SrSi<sub>6</sub>N<sub>8</sub>(110) (Imm2) with a PtSb(10-11) (P6<sub>3</sub>/mmc) overlayer by ML-r²SCAN+rVV10 with HSE06 band edges (remark: this method failed a lab check) -> E<sub>c</sub> − E<sub>F</sub> at the interface 2.79 eV
GaSb(110) (F-43m) with a Ca(111) (Fm-3m) overlayer by ML-r²SCAN+rVV10 with HSE06 band edges (remark: this method failed a lab check) -> E<sub>c</sub> − E<sub>F</sub> at the interface 0.38 eV
Pm-3m Ni3Si(100) on R-3c FeBO3(10-14) by ML-r²SCAN+rVV10 with HSE06 band edges (remark: this method failed a lab check) -> E<sub>c</sub> − E<sub>F</sub> at the interface 1.04 eV
BaTiO<sub>3</sub>(100) (P4mm) with a Ru<sub>4</sub>Si<sub>3</sub>(001) (Pnma) overlayer by ML-r²SCAN+rVV10 with HSE06 band edges (remark: this method failed a lab check) -> E<sub>c</sub> − E<sub>F</sub> at the interface 0.23 eV
CuGaSe<sub>2</sub>(110) (I-42d) with a WSi<sub>2</sub>(001) (I4/mmm) overlayer by ML-r²SCAN+rVV10 with HSE06 band edges (remark: this method failed a lab check) -> E<sub>c</sub> − E<sub>F</sub> at the interface 0.45 eV
Fm-3m Ag(111) on Fd-3m MgIn2S4(100) by ML-r²SCAN+rVV10 with HSE06 band edges (remark: this method failed a lab check) -> E<sub>c</sub> − E<sub>F</sub> at the interface 0.36 eV
Pm-3m YZn(110) on P42/nmc HfO2(101), fit 2 by ML-r²SCAN+rVV10 with HSE06 band edges (remark: this method failed a lab check) -> E<sub>c</sub> − E<sub>F</sub> at the interface 1.62 eV
Mg<sub>3</sub>Sb<sub>2</sub>(0001) (P-3m1) with a Dy(10-10) (P6<sub>3</sub>/mmc) overlayer, coincidence cell 2 by ML-r²SCAN+rVV10 with HSE06 band edges (remark: this method failed a lab check; 4f levels left out) -> E<sub>c</sub> − E<sub>F</sub> at the interface -0.12 eV
Fm-3m LaS(100) on I4/mcm BaTe2(101) by ML-r²SCAN+rVV10 with HSE06 band edges (remark: this method failed a lab check) -> E<sub>c</sub> − E<sub>F</sub> at the interface 0.48 eV
AgYTe<sub>2</sub>(001) (P-42<sub>1</sub>m) with a Ba<sub>2</sub>Nb<sub>5</sub>O<sub>9</sub>(001) (P4/mmm) overlayer by ML-r²SCAN+rVV10 with HSE06 band edges (remark: this method failed a lab check) -> E<sub>c</sub> − E<sub>F</sub> at the interface 0.38 eV
I41md TaAs(001) on P31c Si3N4(10-10) by ML-r²SCAN+rVV10 with HSE06 band edges (remark: this method failed a lab check) -> E<sub>c</sub> − E<sub>F</sub> at the interface 3.83 eV
Te<sub>4</sub>O<sub>9</sub>(0001) (R-3) with an YH<sub>2</sub>(110) (Fm-3m) overlayer by ML-r²SCAN+rVV10 with HSE06 band edges (remark: this method failed a lab check) -> E<sub>c</sub> − E<sub>F</sub> at the interface 0.37 eV
Fddd TiSi2(001) on Pmn21 Cu3AsS4(110) by ML-r²SCAN+rVV10 with HSE06 band edges (remark: this method failed a lab check) -> E<sub>c</sub> − E<sub>F</sub> at the interface 0.43 eV
RbSmSe<sub>2</sub>(10-14) (R-3m) with a NiSb(0001) (P6<sub>3</sub>/mmc) overlayer by ML-r²SCAN+rVV10 with HSE06 band edges (remark: this method failed a lab check; 4f levels left out) -> E<sub>c</sub> − E<sub>F</sub> at the interface 0.74 eV
Fm-3m TaC(100) on Pnma BaCO3(100) by ML-r²SCAN+rVV10 with HSE06 band edges (remark: this method failed a lab check) -> E<sub>c</sub> − E<sub>F</sub> at the interface 2.11 eV
RbF(100) (Fm-3m) with a Nb<sub>3</sub>Se<sub>4</sub>(10-10) (P6<sub>3</sub>/m) overlayer by ML-r²SCAN+rVV10 with HSE06 band edges (remark: this method failed a lab check) -> E<sub>c</sub> − E<sub>F</sub> at the interface 1.69 eV
Fm-3m ZrN(100) on Fm-3m K2PtCl6(110), fit 3 by ML-r²SCAN+rVV10 with HSE06 band edges (remark: this method failed a lab check) -> E<sub>c</sub> − E<sub>F</sub> at the interface 0.50 eV
ZnSe(110) (F-43m) with a NbN(100) (Fm-3m) overlayer by ML-r²SCAN+rVV10 with HSE06 band edges (remark: this method failed a lab check) -> E<sub>c</sub> − E<sub>F</sub> at the interface 0.67 eV
Fm-3m Ag(111) on R-3c RhF3(0001) by ML-r²SCAN+rVV10 with HSE06 band edges (remark: this method failed a lab check) -> E<sub>c</sub> − E<sub>F</sub> at the interface 1.55 eV
P-6m2 WN(10-10) on P42/mnm MgSb2O6(100) by ML-r²SCAN+rVV10 with HSE06 band edges (remark: this method failed a lab check) -> E<sub>c</sub> − E<sub>F</sub> at the interface -0.10 eV
KO(010) (Cmce) with a Pd<sub>4</sub>Se(001) (P-42<sub>1</sub>c) overlayer, coincidence cell 2 by ML-r²SCAN+rVV10 with HSE06 band edges (remark: this method failed a lab check) -> E<sub>c</sub> − E<sub>F</sub> at the interface 2.78 eV
TiCoSb(100) (F-43m) with an Al(111) (Fm-3m) overlayer by ML-r²SCAN+rVV10 with HSE06 band edges (remark: this method failed a lab check) -> E<sub>c</sub> − E<sub>F</sub> at the interface 0.46 eV
InGaSb<sub>2</sub>(100) (P-4m2) [zincblende (110)] with a V<sub>2</sub>AlC(0001) (P6<sub>3</sub>/mmc) overlayer by ML-r²SCAN+rVV10 with HSE06 band edges (remark: this method failed a lab check) -> E<sub>c</sub> − E<sub>F</sub> at the interface -0.18 eV
IrAs<sub>3</sub>(110) (Im-3) with a Ti<sub>2</sub>AlN(0001) (P6<sub>3</sub>/mmc) overlayer by ML-r²SCAN+rVV10 with HSE06 band edges (remark: this method failed a lab check) -> E<sub>c</sub> − E<sub>F</sub> at the interface 1.01 eV
F-43m NiMnSb(111) on I4/mmm Ba2HfS4(001) by ML-r²SCAN+rVV10 with HSE06 band edges (remark: this method failed a lab check) -> E<sub>c</sub> − E<sub>F</sub> at the interface -0.59 eV
P4/mmm NbRu(101) on R-3c LaAlO3(10-14) by ML-r²SCAN+rVV10 with HSE06 band edges (remark: this method failed a lab check) -> E<sub>c</sub> − E<sub>F</sub> at the interface 1.08 eV
Cmcm Pd3S(001) on P41212 MgAs4(100), fit 2 by ML-r²SCAN+rVV10 with HSE06 band edges (remark: this method failed a lab check) -> E<sub>c</sub> − E<sub>F</sub> at the interface 0.87 eV
P63/mmc NiSb(10-10) on P6322 BaAl2O4(0001) by ML-r²SCAN+rVV10 with HSE06 band edges (remark: this method failed a lab check) -> E<sub>c</sub> − E<sub>F</sub> at the interface 2.52 eV
CaMoO<sub>4</sub>(112) (I4<sub>1</sub>/a) with a TaO<sub>2</sub>(100) (P4<sub>2</sub>/mnm) overlayer by ML-r²SCAN+rVV10 with HSE06 band edges (remark: this method failed a lab check) -> E<sub>c</sub> − E<sub>F</sub> at the interface 0.45 eV
SiO<sub>2</sub>(101) (I-42d) with a Ti<sub>2</sub>InN(0001) (P6<sub>3</sub>/mmc) overlayer by ML-r²SCAN+rVV10 with HSE06 band edges (remark: this method failed a lab check) -> E<sub>c</sub> − E<sub>F</sub> at the interface 2.54 eV
RbO(011) (Immm) with a LuMg(100) (Pm-3m) overlayer by ML-r²SCAN+rVV10 with HSE06 band edges (remark: this method failed a lab check) -> E<sub>c</sub> − E<sub>F</sub> at the interface 2.42 eV
Bi<sub>2</sub>O<sub>2</sub>Se(101) (I4/mmm) with a Cu(100) (Fm-3m) overlayer by ML-r²SCAN+rVV10 with HSE06 band edges (remark: this method failed a lab check) -> E<sub>c</sub> − E<sub>F</sub> at the interface -0.46 eV